Approximate values: calculated results with some random noise added.

[approximate DFT (r2SCAN)] The upper bound on the migration barrier (in all three dimensions) for migration of the Fe interstitial in GaN (gallium nitride) (q=+1, unpaired electrons: 3) is about 1.8 eV.
At the approximate DFT (r2SCAN) level, the upper bound on the migration barrier (in all three dimensions) for F migration by the interstitial mechanism in ZrSiO4 (I41/amd, zircon-type, charge -1) is about 0.39 eV.
For migration of the Ru interstitial in polar orthorhombic HfO₂ (q=+2), the approximate DFT (r2SCAN) upper bound on the migration barrier (within the (0 1 0) plane) is 3.74 eV.
Method: approximate DFT (r2SCAN); property: upper bound on the migration barrier (within the (1 0 0) plane); structure: Fe migration by the vacancy mechanism in Al2O3 (C2/m, θ-phase, on Al's site, paired with a vacancy of Al, charge -3, unpaired electrons: 5); value: 3.06 eV.
Approximate DFT (r2SCAN) | migration of the W interstitial in hexagonal La₂O₃ (q=+6) | upper bound on the migration barrier (in all three dimensions) | about 2.84 eV
Next is migration of the Fe interstitial in θ-Al₂O₃ (q=+1, unpaired electrons: 3), where approximate DFT (r2SCAN) puts the upper bound on the migration barrier (in all three dimensions) at about 2.9 eV.
